Calculated results with some random noise added

approximate HSE06 predicts that the complex formed by the O vacancy and Y on the Hf site in monoclinic HfO₂ (space group P2₁/c, monoclinic) has a binding energy (positive if they attract) (between neutral defects) of 4.09 eV.